Rough figures, taken from calculations and perturbed at random

monoclinic HfO2 [P21/c], Nb on Hf's site next to interstitial O
functional: approximate hybrid DFT (HSE06)
remark: Nb_Hf–O_i(+1) is lower with its parts further apart
Eb for Nb_Hf^• + O_i^× ⇌ (Nb_Hf-O_i)^• (positive if bound): 0.24 eV

α-quartz SiO2, carbon replacing silicon adjacent to fluorine replacing oxygen
functional: approximate hybrid DFT (HSE06)
Eb for Fermi energy at mid-gap (positive if bound): 2.03 eV

diamond cubic Si, substitutional arsenic dopant adjacent to the nickel interstitial
functional: approximate hybrid DFT (HSE06)
remark: As_Si–Ni_i(0) is lower with its parts further apart
Eb for As_Si^• + Ni_i^× + e⁻ ⇌ (As_Si-Ni_i)^× (positive if bound): 0.1 eV

3C-SiC, boron replacing carbon adjacent to a silicon-site vacancy
functional: approximate hybrid DFT (HSE06)
remark: B_C–v_Si(+1) can rearrange into a lower defect; v_Si(+1) can rearrange into a lower defect; v_Si can rearrange into a lower defect
Eb for Fermi energy at the valence band edge (positive if bound): 2.13 eV

α-Al2O3 [R-3c], magnesium replacing aluminum adjacent to magnesium replacing aluminum
functional: approximate hybrid DFT (HSE06)
Eb for Mg_Al^× + Mg_Al^× ⇌ (Mg_Al-Mg_Al)^× (positive if bound): 0.22 eV